Within ML-r2SCAN on a learned potential's paths, Ga migration by the vacancy mechanism in In2Ga3O6N (R3m) (charge: 2, path: the easiest) is found to have an activation barrier for hopping of 1.80 eV.
crystalline MoZr in contact with a-ZrO$_{2}$ was studied in ML-r2SCAN (remark: a learned potential made the glass; this method failed a lab check), where its effective gate work function φ$_{m}$,eff equals 3.62 eV.
Within ML-r2SCAN+rVV10, Cs$_{2}$RbMg$_{3}$Sc$_{3}$S$_{9}$ (P-1, No. 2) is found to have a shear modulus μ of 21.0 GPa.
Within ML-r2SCAN+rVV10, a-(TeO$_{2}$)$_{0.405}$(HfO$_{2}$)$_{0.405}$(Ta$_{2}$O$_{5}$)$_{0.19}$ (remark: a learned potential made the glass) is found to have a mass density (ρ) of 7.21 g/cc.
Within ML-r2SCAN, amorphous Co55P34N11 (remark: a learned potential made the glass) is found to have a formation energy per atom of -0.19 eV per atom.
a-Si$_{28}$As$_{24}$Se$_{14}$S$_{34}$ (at.%) was studied in ML-r2SCAN+rVV10 (remark: a learned potential made the glass), where its mass density (ρ) equals 2.82 g/cc.
The (001) surface of Ca10Zr2TlN7 (Pmm2) was studied in ML-r2SCAN, where its vacuum work function equals 2.88 eV.
Within ML-r2SCAN with HSE06's shift, a-Hf$_{0.51}$Al$_{0.2}$Zr$_{0.2}$Si$_{0.09}$O$_{1.157}$N$_{0.496}$ (remark: a learned potential made the glass; this method failed a lab check) is found to have a predicted Tauc band gap of 3.75 eV.
A (211) slab of NiZnTe$_{2}$ (I-42d, No. 122) was studied in ML-r2SCAN+rVV10, where its surface energy σ equals 0.56 J/m^2.
Within ML-r2SCAN+rVV10, a (10-11) slab of TlNdS$_{2}$ (R-3m, No. 166) is found to have a surface energy σ of 0.61 J/m^2.
Within ML-HSE06, the (01-12) surface of BaF3 (R-3) (from the bulk band edges) is found to have an IP of 9.09 eV.
Within ML-r2SCAN, CeAl$_{9}$NiIr$_{4}$ (R-3m, No. 166) is found to have a B$_{0}$ of 148 GPa.
Within ML-DD-RSH-CAM, a Sb-for-Se substitution ($\mathrm{Sb_{Se}}$) in GaSe (R3m, No. 160) (remark: further charges may be stable) is found to have a (−1/0) level relative to the valence band maximum of 0.33 eV.
Within ML-r2SCAN+rVV10 with HSE06 band edges, Bi(0001) on SrMoO4(001) (scheelite structure) is found to have an electron injection barrier of 1.10 eV.
Within ML-r2SCAN+rVV10, a two-layer NbSe$_{4}$I slab (remark: this method failed a lab check) is found to have a work of separation W$_{sep}$ of 0.269 J/m^2.
Within ML-r2SCAN, Li$_{3}$P (Fm-3m, No. 225) (remark: without LO-TO splitting) is found to have an ω$_{max}$(Γ) of 411 cm^-1.